Estimates for ideal, clean interfaces

Compound, Functional, Interface separation energy [J m⁻²]
cubic TaIr3(100)/cubic TiRu(100) junction, ML-estimated r2SCAN+rVV10, 6